Estimates for ideal, clean interfaces

[estimated r²SCAN+rVV10] film of Fm-3m Pd(111) on F-43m ThNiSn(110) (remark: this method failed a lab check: work of separation): work of separation = 3.8 J/m2